Estimates, from a fitted model

For each compound: ML-estimated electrical resistivity [μΩ cm]; ML-estimated average atomic volume [Å³]; ML-estimated highest phonon frequency [cm⁻¹]; ML-estimated formation energy [eV per atom]
Fe3NiC = 111, 10.31, 660, 0.02
Ce1 Cu1 Te3 = 198, 28.0, 180, -0.9
Pt0.96Ir0.04 = 15.5, 15.09, 200, 0.05
Fe2MoB3.92Pb0.08 = 67, 8.70, 830, -0.36
Ce1 Si12 Ti4 (Im-3) = 58, 15.12, 460, -0.55
Al2 K1 Li2 = 27.9, 24.4, 390, -0.08
Sc12 Si7 = 110, 19.52, 360, -0.9
ScC2 = 22.9, 11.40, 1600, -0.29
Pnma Ca5I0.9Br0.1 = 25.5, 40.3, 190, -0.50
Mg1 Ni1 Y1 (Pnma) = 50.1, 21.0, 260, -0.29
Cu7 Ga6 Si4 = 13.9, 14.74, 340, -0.07
LaNi2B2 = 58, 13.54, 640, -0.48
Dy1 Ge2 Mn2 = 124, 17.40, 280, -0.55
As3 La1 V1 = 133, 20.3, 290, -0.9
ZrPtGe0.85Al0.15 = 394, 17.64, 300, -1.1
ordered La2Ta2.5Nb0.5 = 103, 25.0, 210, 0.04
S3 Sc1 Zr1 = 123, 20.2, 360, -2.0
Cr0.95Fe1.05As = 317, 13.03, 320, -0.24
La1 Pd2 S2 = 83, 19.30, 310, -1.2
Ce2MnAl3 = 118, 21.2, 350, -0.45
Ge1 Ti1 = 98, 16.14, 340, -0.68
Ge3 Rh5 = 117, 14.03, 290, -0.52
TmRh3C0.75Si0.25 = 58, 14.22, 550, -0.72
Au4 Cd2 Na1 = 18.0, 19.30, 190, -0.25
Ca2 Co6 P8 Sr3 Zn1 = 70, 17.91, 390, -0.9
Tb4NiSi3 = 124, 21.4, 310, -0.9
Al4 Co5 Fe1 = 29.9, 11.79, 390, -0.45
Pd1 Si1 W1 = 114, 14.03, 430, -0.37
CoNi2Se4 = 186, 16.71, 270, -0.35
Ni1 O1 P1 Y1 = 195, 14.49, 540, -2.1
Rh2 Sn7 Tb1 = 72, 22.3, 210, -0.50
Co2 Ge2 Sc1 = 28.5, 14.77, 340, -0.56